Learned estimates of DFT results for possibly hypothetical materials (not calculations)

Task: estimate the ML-r2SCAN+rVV10 result for non-crystalline 75Bi2O3–8.7In2O3–8.7Ga2O3–7.7TiO2 (mol%) (remark: a learned potential made the glass).
Answer: Young's modulus 48 GPa